- PtSc₆N₄ [I4/mmm]: ML-r2SCAN meta-GGA shear modulus of elasticity 100 GPa
- a-Si₁₉C₇₃N₄H₄ (ρ = 2.289 g/cm³): ML-r2SCAN+rVV10 (remark: a learned potential made the glass) E_form 0.43 eV atom⁻¹
- Gd₅Mo₂WO₁₅ [I4/m]: ML-r2SCAN+U ΔHf -3.13 eV atom⁻¹
- amorphous 48.8La₂O₃-34.7SiO₂-12.4Nb₂O₅-4.1Ta₂O₅ (mol%): ML-r2SCAN+rVV10 (remark: a learned potential made the glass) ρ 5.56 g cm⁻³
- Ca₈CuIn₂ [C2/m]: ML-GGA-PBEsol intrinsic resistivity at 300 K 72 uOhm cm
- interface of Al₀.₀₆₂₅Ga₀.₉₃₇₅As₀.₅Sb₀.₅ with indium phosphide on InP(001): ML-HSE06 + spin-orbit coupling (remark: this method failed a lab check) VBM of Al₀.₀₆₂₅Ga₀.₉₃₇₅As₀.₅Sb₀.₅ relative to InP 0.79 eV
- ordered Ga₀.₂₅Al₀.₇₅P [P4̄3m], Co_Al center: an ML model of the study of a defect (r2SCAN, against HSE06's band edges) (remark: further charges may be stable) defect formation energy E_f (EF at midgap, most favorable chemical potentials) 1.60 eV
- La2HfC4 [Ibam]: ML-r2SCAN meta-GGA ωp 2.80 eV
- Ti₅RuRh₄ [P4/mmm]: ML-r2SCAN meta-GGA ΔHf -0.80 eV atom⁻¹
- Pb₂CdO₂ICl [Cm], F_O center: ML-r2SCAN with HSE06 band edges (remark: further charges may be stable) E(0/+1) - E_VBM 2.71 eV
- Th₅Zr₂Zn₂CdGeSe₅ [I4/mmm]: ML-r2SCAN meta-GGA ΔHf -1.25 eV atom⁻¹
- Ba₃Mg₄CoO₁₆ [Cm]: ML-r2SCAN meta-GGA ΔHf -1.76 eV atom⁻¹
- magnesium difluoride [P4₂/mnm], absolute temperature 300 K: ML-r2SCAN+U monoisotopic lattice thermal conductivity 23.3 W m-1 K-1
- CuZn (110)–potassium tantalate (110) interface: ML-r2SCAN+rVV10 (remark: this method failed a lab check) reversible work per unit area to separate the interface into two free surfaces 0.73 J/m²
- Na₁₄Cd₂O₉ [P3̄], La_Cd center: ML-r2SCAN with HSE06 band edges (remark: further charges may be stable) E(0/+1) - E_VBM 2.84 eV
- amorphous 70.5SiO₂-15.9HfO₂-7.4La₂O₃-6.2Al₂O₃ (mol%): ML-r2SCAN meta-GGA (remark: a learned potential made the glass) dielectric constant κ (static) 7.9
- I4/mmm titanium trialuminide (001)/I4̄2d zinc germanium arsenide (110) junction: ML-r2SCAN+rVV10 (remark: this method failed a lab check) work per unit area to separate the interface into two free surfaces 2.13 J/m²
- Zr48YGe15 [P1]: ML-r2SCAN meta-GGA ΔHf -0.49 eV atom⁻¹
- Rh₅Au₄ [I4/mmm], (104) facet: ML-r2SCAN meta-GGA hydrogen adsorption energy calculated with the r²SCAN functional -0.59 eV
- a-As₆₁Se₃₉: ML-r2SCAN meta-GGA (remark: a learned potential made the glass) dielectric constant κ (static) 12.3
- Ba4PdP [C2/m], (20-1) surface: ML-r2SCAN meta-GGA electron work function 2.49 eV
- amorphous Si67Al26Ba7 oxide: ML-r2SCAN meta-GGA (remark: a learned potential made the glass) predicted bandgap with tail states 4.53 eV
- Li₃Pt₉Cu₂ [R3̄m]: ML-r2SCAN meta-GGA B0 182 GPa
- Mo₅Ru₃Al₂ [P4/mmm], (111) facet: ML-r2SCAN meta-GGA surface formation energy 2.79 J/m²